Machine-learned estimates follow: all values approximate what the named method would give, and none is a calculation or measurement. Some random noise has been added.

When a pair made of a substitutional Co impurity at the Ge site and a substitutional C impurity at the Ge site (Co_{Ge}–C_{Ge}) in zinc-blende Si₀.₅Ge₀.₅ (an ordered alloy) is treated with ML-predicted hybrid DFT (HSE06), the E_bind for neutral defects (isolated defects minus complex) is 0.1 eV.
Density functional theory with ML-predicted hybrid DFT (HSE06) puts the binding energy (positive if they attract) (between neutral defects) for Sb at the Ge position adjacent to Ca at the Si position in zinc-blende SiGe (F-43m, ordered arrangement of the alloy atoms) at 1.5 eV.
In this work, the binding energy (positive if they attract) (between neutral defects) for Bi on Ge's site next to interstitial Mo in diamond-cubic Ge (Fd-3m) at the ML-predicted hybrid DFT (HSE06) level is 0.4 eV.
For diamond-cubic Ge (Fd-3m, no. 227) containing iron at an interstitial site attached to the dopant-decorated vacancy GaV (remark: all defects neutral), the ML-predicted hybrid DFT (HSE06) stepwise interstitial binding energy is 3.3 eV.
Our ML-predicted hybrid DFT (HSE06) estimate of the binding energy Eb (neutral defects, positive = bound) for In on Si's site next to interstitial Mn in zinc-blende SiGe (F-43m, an ordered alloy) is about 1.6 eV.
Method: ML-predicted hybrid DFT (HSE06); property: trapping energy (energy released when the neutral cluster binds one more neutral interstitial); structure: Ge containing an extra sulfur atom between lattice sites attached to a complex of one vacancy and four As on adjoining lattice sites; value: about 1.0 eV.
[ML-predicted hybrid DFT (HSE06)] The incremental binding energy (separate cluster and interstitial minus the combined complex, all neutral) for diamond cubic Si (Fd-3m) containing an extra scandium atom between lattice sites attached to a vacancy decorated with three Ga on adjacent substitutional sites is 2.01 eV.
